ML-r2SCAN meta-GGA gives orthorhombic HfInPdPt (Pmmm) a highest plasma frequency of 5.6 eV.
ML-r2SCAN meta-GGA predicts that tetragonal Sc4CoRu3 (I4/mmm) has a mean sound speed of 3.3 km/s.
ML-r2SCAN+rVV10 with HSE06 band edges predicts that tetragonal MnO2(110) on SiO2(110) (I-42d), lattice match 2 has a conduction offset (film less substrate) of -4.6 eV.
ML-r2SCAN+rVV10 predicts that fcc Au(100) on hexagonal CaP(10-10) has an interface dipole of 2.3 eV.
ML-r2SCAN meta-GGA predicts that triclinic LuMoO4Br (P-1) has a highest longitudinal phonon frequency at gamma of 993 cm-1.
ML-r2SCAN meta-GGA gives tetragonal TiZnInGaN4 (P42/mmc) a hole density of states mass of 2.3 m_e.
ML-r2SCAN+rVV10 with HSE06 band edges predicts that hexagonal Be(10-10) deposited on orthorhombic Sr3Sn2O7(100) (remark: this method failed a lab check) has a hole barrier of 4.0 eV.
ML-r2SCAN+rVV10 shifted to the HSE06 gap predicts that trigonal Tl3Bi2Cl9 (P321) has a birefringence at long wavelengths of 0.006.